crystal & theory & density [g/cm³] \\
\hline
amorphous Ge76La24 oxynitride with 20% N & an ML model of a learned potential & 4.58 \\
glassy (SiO$_2$)$_{0.645}$(La$_2$O$_3$)$_{0.29}$(TiO$_2$)$_{0.065}$ & an ML model of a learned potential & 4.36 \\
amorphous Mg65Al26As9 oxide & an ML model of a learned potential & 3.06 \\
amorphous Ti57Sb40La3 oxynitride with 40% N & an ML model of a learned potential & 4.99 \\